{"formula": "AuLaBaSeTe2", "sg": "Cmcm, #63", "xc": "ML-r2SCAN+rVV10", "m_h* [m_e]": 0.56}
{"formula": "AlZrAg2", "sg": "Fm-3m, #225", "xc": "ML-r2SCAN meta-GGA", "predicted electronic band gap [eV]": 0.00}